Surrogate-model predictions

Q: What does ML-r2SCAN+rVV10 give for a film of orthorhombic ScGe(010) on cubic GeTe(111) (remark: this method failed a lab check: work of separation)?
A: The separation work is 1.1 J/m2.

Q: What does ML-r2SCAN+rVV10 give for a film of β′-TaRu(110) on rock-salt MgO(100) (remark: this method failed a lab check: work of separation)?
A: The separation work is 1.23 J/m2.